## Tl(0001)–C-terminated Ti₃AlC(001) interface
ML-r2SCAN+rVV10 results
remark: this method failed a lab check
work of separation: 1.40 J/m²

## Au(111)–Si-terminated Mo₃Si(110) interface
ML-r2SCAN+rVV10 results
remark: this method failed a lab check
work of separation: 2.57 J/m²

## Nb(110) on NbB(010) (CrB structure)
ML-r2SCAN+rVV10 results
remark: this method failed a lab check
work of separation: 4.59 J/m²

## Ni(111)–Sr-terminated SrVO₃(001) interface
ML-r2SCAN+rVV10 results
remark: this method failed a lab check
work of separation: 1.24 J/m²

## CuAu(101)–Sn-terminated CaSnO₃(010) interface
ML-r2SCAN+rVV10 results
remark: this method failed a lab check
work of separation: 1.43 J/m²

## TiAl(101) on TiN(001) (rock salt structure)
ML-r2SCAN+rVV10 results
remark: this method failed a lab check
work of separation: 2.20 J/m²

## Ir(111) on ZnO(11−20) (wurtzite structure)
ML-r2SCAN+rVV10 results
remark: this method failed a lab check
work of separation: 1.59 J/m²

## CoAl(110) on CaCO3(10−14) (calcite structure)
ML-r2SCAN+rVV10 results
remark: this method failed a lab check
work of separation: 0.62 J/m²

## In(101)–LaOCl(001) interface
ML-r2SCAN+rVV10 results
remark: this method failed a lab check
work of separation: 0.28 J/m²

## Ru(0001)–BaF₂(111) interface
ML-r2SCAN+rVV10 results
remark: this method failed a lab check
work of separation: 0.61 J/m²

## Sb(0001)–B-terminated ZrB₂(0001) interface
ML-r2SCAN+rVV10 results
remark: this method failed a lab check
work of separation: 1.60 J/m²

## Bi(0001)–tetragonal zirconia-structured ZrO₂(001) interface
ML-r2SCAN+rVV10 results
remark: this method failed a lab check
work of separation: 0.35 J/m²

## Y(0001)–WB(112) interface
ML-r2SCAN+rVV10 results
remark: this method failed a lab check
work of separation: 3.62 J/m²

## Ni(001) on Mo2C(111) (ζ-Fe2N structure)
ML-r2SCAN+rVV10 results
remark: this method failed a lab check
work of separation: 4.08 J/m²

## Ta(110)–PdCoO₂(01−12) interface
ML-r2SCAN+rVV10 results
remark: this method failed a lab check
work of separation: 4.10 J/m²

## Pt(001) on Li3PO4(010) (lithiophosphate structure)
ML-r2SCAN+rVV10 results
remark: this method failed a lab check
work of separation: 0.76 J/m²

## Rh(001) on In2O3(11−20) (corundum structure)
ML-r2SCAN+rVV10 results
remark: this method failed a lab check
work of separation: 2.14 J/m²

## Pd(111)–TiSi(210) interface
ML-r2SCAN+rVV10 results
remark: this method failed a lab check
work of separation: 4.26 J/m²

## Ag(111)–Sc-terminated ScB₂(11−21) interface
ML-r2SCAN+rVV10 results
remark: this method failed a lab check
work of separation: 1.88 J/m²

## Pb(001)–Ta₂Si(112) interface
ML-r2SCAN+rVV10 results
remark: this method failed a lab check
work of separation: 1.87 J/m²

## Al(111)–W₂B(101) interface
ML-r2SCAN+rVV10 results
remark: this method failed a lab check
work of separation: 3.95 J/m²

## Cu(111)–Y₂Si₂O₇(110) interface
ML-r2SCAN+rVV10 results
remark: this method failed a lab check
work of separation: 0.87 J/m²

## Au(001) on Ti-ended Ti5Si3(10−11) (Mn5Si3 structure)
ML-r2SCAN+rVV10 results
remark: this method failed a lab check
work of separation: 3.53 J/m²

## Rh(001)–OsB₂(110) interface
ML-r2SCAN+rVV10 results
remark: this method failed a lab check
work of separation: 4.89 J/m²

## Mo(110)–C-terminated Ti₃AlC(001) interface
ML-r2SCAN+rVV10 results
remark: this method failed a lab check
work of separation: 4.38 J/m²

## TiAl(101)–Ta-terminated Ta₂N(0001) interface
ML-r2SCAN+rVV10 results
remark: this method failed a lab check
work of separation: 4.77 J/m²

## Co(0001)–RhSi(001) interface
ML-r2SCAN+rVV10 results
remark: this method failed a lab check
work of separation: 3.57 J/m²

## Ru(0001)–rutile-structured TiO₂(110) interface
ML-r2SCAN+rVV10 results
remark: this method failed a lab check
work of separation: 1.53 J/m²

## Cd(0001)–RhSi(110) interface
ML-r2SCAN+rVV10 results
remark: this method failed a lab check
work of separation: 1.49 J/m²

## Co(0001)–WO₃(010) interface
ML-r2SCAN+rVV10 results
remark: this method failed a lab check
work of separation: 0.96 J/m²

## Bi(0001)–TiAl-terminated Ti₃AlC(001) interface
ML-r2SCAN+rVV10 results
remark: this method failed a lab check
work of separation: 1.25 J/m²

## Pd(111)–Pd₂Si(10−11) interface
ML-r2SCAN+rVV10 results
remark: this method failed a lab check
work of separation: 3.25 J/m²